Surrogate-model predictions

Compound; Theory; Remark; Ideal work of separation (W_sep) [J/m2]
L21 Co2FeAl(100) on a tetragonal ZrO2(001) substrate; ML-estimated r²SCAN+rVV10; this method failed a lab check: work of separation; 1.8